Surrogate-model predictions

When Al₂TiO₅(010) covered by Ru(0001) is calculated with estimated r²SCAN+rVV10 (remark: this method failed a lab check: work of separation), the work of separation is 1.3 J/m². We ran estimated r²SCAN+rVV10 on AlSb(110) covered by Mn₃Ga(001) (remark: this method failed a lab check: work of separation) and found that its work of separation is 1.95 J/m². We ran estimated r²SCAN+rVV10 on Na(110) on a ZrSi(111) (FeB type) substrate (remark: this method has passed no lab check, and failed one on pairs that react) and found that its work of separation is 1.09 J/m². When Mo₃B₂(201) covered by YSe(100) is calculated with estimated r²SCAN+rVV10, the work of separation is 1.99 J/m². When SnS(100) covered by KHoS₂(101̄1) is calculated with estimated r²SCAN+rVV10, the work of separation is 0.32 J/m². We ran estimated r²SCAN+rVV10 on Cu₃TaS₄(100) covered by PrHg(100) (remark: this method failed a lab check: work of separation) and found that its work of separation is 2.16 J/m². We ran estimated r²SCAN+rVV10 on BeO(101̄0) covered by MgB₄(001) and found that its work of separation is 1.38 J/m². When AlAsO₄(011̄2) covered by PdGa(100) is calculated with estimated r²SCAN+rVV10 (remark: this method failed a lab check: work of separation), the work of separation is 1.3 J/m². When ZnTe(110) covered by ZrSi₂(001) is calculated with estimated r²SCAN+rVV10 (remark: this method failed a lab check: work of separation), the work of separation is 0.75 J/m². When V₆Si₅(010) covered by TaB(010) is calculated with estimated r²SCAN+rVV10, the work of separation is 4.78 J/m². When YPt₂(110) covered by Ir(111) is calculated with estimated r²SCAN+rVV10, the work of separation is 3.91 J/m². When Li₂CeP₂(101̄1) covered by ThSe(100) is calculated with estimated r²SCAN+rVV10 (remark: this method failed a lab check: work of separation), the work of separation is 1.14 J/m².